Surrogate-model predictions for materials that may not exist (not first-principles results)

ML-r2SCAN shifted to the HSE06 gap run on Ba9La2In6W3O30 [P63/mmc] finished: Abbe number = 30.3
ML-r2SCAN+rVV10 shifted to the HSE06 gap run on LaH11C10N5O7 [Pca21] finished: Abbe number = 19.1
ML-r2SCAN shifted to the HSE06 gap run on Rb3MoO4F [Pnma] finished: Abbe number = 40.9
ML-r2SCAN shifted to the HSE06 gap with spin–orbit coupling run on Ba2La3Ce2VO13 [C2/m] finished: Abbe number = 21.3
ML-r2SCAN+U shifted to the HSE06 gap run on SrCoTaO5 [C2/c] finished: Abbe number = 13.1
ML-r2SCAN shifted to the HSE06 gap run on MnZn3SeO3 [P-1] finished: Abbe number = 12.1
ML-r2SCAN shifted to the HSE06 gap run on ZnMg3SiN4 [I41/a] finished: Abbe number = 25.1
ML-r2SCAN shifted to the HSE06 gap run on Ba6Nd2Si4O17 [P63/mmc] finished: Abbe number = 50.8
ML-r2SCAN+rVV10 shifted to the HSE06 gap run on Rb4AgBr5 [I4] finished: Abbe number = 35.0
ML-r2SCAN+rVV10 shifted to the HSE06 gap run on Tl2PaI4Br2 [C2/m] finished: Abbe number = 23.6
ML-r2SCAN shifted to the HSE06 gap run on CsDyW2O8 [Pbcn] finished: Abbe number = 35.7
ML-r2SCAN+U+rVV10 shifted to the HSE06 gap run on Na2SnBr2Cl2 [Cmmm] finished: Abbe number = 14.1
ML-r2SCAN+rVV10 shifted to the HSE06 gap run on TiH4C6O3 [P-1] finished: Abbe number = 10.3
ML-r2SCAN shifted to the HSE06 gap run on Na2NpGeO6 [P42/m] finished: Abbe number = 33.8
ML-r2SCAN+rVV10 shifted to the HSE06 gap run on Cu(B2H4)3(BO3)2 [P-3c1] finished: Abbe number = 44.0
ML-r2SCAN shifted to the HSE06 gap run on K3SrCa2Ag3Se6 [P2] finished: Abbe number = 9.8
ML-r2SCAN shifted to the HSE06 gap run on KMgPO4 [Pna21] finished: Abbe number = 79
ML-r2SCAN+rVV10 shifted to the HSE06 gap run on C10H10N2O4 [P-1] finished: Abbe number = 17.2
ML-r2SCAN+U shifted to the HSE06 gap run on BiAuCl6 [R-3] finished: Abbe number = 5.60
ML-r2SCAN shifted to the HSE06 gap run on Cu3AlO6 [R-3m] finished: Abbe number = 4.32
ML-r2SCAN+rVV10 shifted to the HSE06 gap run on ErP4H5ICl3 [Pc] finished: Abbe number = 19.9
ML-r2SCAN+rVV10 shifted to the HSE06 gap run on Se6H15CdBr9O3 [Cc] finished: Abbe number = 11.8
ML-r2SCAN shifted to the HSE06 gap run on La6ZnGe2S14 [P3] finished: Abbe number = 13.1
ML-r2SCAN+rVV10 shifted to the HSE06 gap run on C18F16Cl2N4Pd [P-1] finished: Abbe number = 17.2
ML-r2SCAN shifted to the HSE06 gap run on Pr6Np3In3Te16S8 [P-1] finished: Abbe number = 7.4
ML-r2SCAN shifted to the HSE06 gap run on Rb3GaO3 [C2/m] finished: Abbe number = 33.8
ML-r2SCAN+rVV10 shifted to the HSE06 gap run on ZnBi2AsBr5F14 [Ccc2] finished: Abbe number = 18.0
ML-r2SCAN shifted to the HSE06 gap run on RbCs2In3F12 [R-3m] finished: Abbe number = 76
ML-r2SCAN+U shifted to the HSE06 gap run on Rb2LiAlF6 [Fm-3m] finished: Abbe number = 116
ML-r2SCAN+U shifted to the HSE06 gap run on Li8SiO6 [R-3] finished: Abbe number = 66
ML-r2SCAN shifted to the HSE06 gap run on KBiMo2O8 [I-4] finished: Abbe number = 20.2
ML-r2SCAN shifted to the HSE06 gap run on Zr12Bi3NO30 [P-1] finished: Abbe number = 20.5